| Formula | Space group | Case | Theory | Remark | Result |
|---|---|---|---|---|---|
| Ta4Ti4BeC | P21/m, monoclinic | - | ML-DFT (r2SCAN) | - | compression modulus 162 GPa |
| ZrS5 (2L) | - | - | ML-r2SCAN+rVV10 | this method failed a lab check | work of separation W_sep 0.272 J m-2 |
| Ca2BAs2Cl | R-3m | - | ML-hybrid DFT (HSE06) | - | predicted bandgap energy 1.95 eV |
| Li2AgSb | F-43m, cubic | Va_Li^{0} center, Li-rich | ML-DFT (r2SCAN) | - | defect formation energy 0.50 eV |
| Sr2NBr | R-3m | - | ML-r2SCAN and r2SCAN+rVV10 | - | electronic contribution to the dielectric constant 4.47 |
| In0.125Ga0.875As0.125Sb0.875–GaAs0.375Sb0.625 heterointerface on GaSb(001) | - | - | ML-HSE06 with spin–orbit coupling | this method failed a lab check | valence band discontinuity ΔE_v (positive if higher in In0.125Ga0.875As0.125Sb0.875) 0.02 eV |
| CdV2O6 | C2/m, monoclinic | vanadium antisite on the Cd site | ML-DD-RSH-CAM | further charges may be stable | (+1/0) thermodynamic transition level above the valence band edge 2.93 eV |
| La3Pd2Ge3 | Cmcm, orthorhombic | - | ML-DFT (r2SCAN) | - | predicted bandgap energy 0.00 eV |
| MgGa2(11-20) surface | P6/mmm, hexagonal | - | ML-DFT (r2SCAN) | - | surface energy 0.63 J m-2 |
| amorphous Ge3Se59Te38 | - | - | ML-r2SCAN+rVV10 | a learned potential made the glass | mass density ρ_m 4.93 g/cc |
| InPO4 | Pnma, orthorhombic | temperature: 300 | ML-DFT (r2SCAN) | - | average LTC at 300 K excluding isotope scattering, from r2SCAN Boltzmann transport calculations 4.3 W/m·K |
| CuCo2AuO4 | R-3m, rhombohedral | - | ML-r2SCAN+U | without LO-TO splitting | highest optical phonon frequency at Γ 717 cm-1 |